Output of a DFT surrogate for real and hypothetical materials (not first-principles results).

| Crystal | Space group | Case | Method | Result |
|---|---|---|---|---|
| In2SiS | I-42d, No. 122 | neutral Si vacancy defect, in the silicon-rich limit | ML-r2SCAN+rVV10 | formation enthalpy 1.85 eV |
| Ga3AgSr2 | Pmm2, No. 25 | - | ML-r2SCAN meta-GGA | intraband plasma frequency 4.16 eV |
| ZnCo5Zr2Se2 | P4/mbm, No. 127 | - | ML-r2SCAN meta-GGA | estimated band gap 0.00 eV |
| Mg (magnesium) | P63/mmc, No. 194 | dilute Sn impurity | ML-r2SCAN meta-GGA | heat of solution with respect to the pure elemental solute -0.31 eV |